Estimates, from a fitted model

# ML-estimated volume per atom [Å³ per atom]; ML-estimated coefficient of thermal conductivity [W/mK]; ML-estimated highest optical phonon frequency [cm⁻¹]
NbCl0.16Br1.84: 26, 1.56, 331
Ba2 In1 Pr1 S5: 27, 0.87, 356
Ca3Al3As5: 24, 3.10, 386
As7 K3: 31, 1.13, 311
In1 O12 Te3 Tl4: 16.4, 1.20, 742
H6C11S3Br2O: 14.0, 2.58, 3265
Ca1 O6 Si2 Tl2: 15.8, 1.51, 1000
Nd3 O7 W1: 14.1, 1.51, 790
NaErF4 (sodium erbium fluoride): 12.6, 4.20, 434
Al1 F6 H6 I1 N2 V4: 11.4, 1.98, 1928
IN: 28, 2.59, 1070
As1 Sc1 Se1 (Pnma): 19.7, 2.58, 266
O23 Pd1 Ta6: 15.0, 4.23, 1027
Ag2 As2 Cs2 Te5: 35, 0.368, 225
Fe1 Li2 Pb1: 16.5, 8.9, 368
Ce2TiP3: 22, 2.27, 336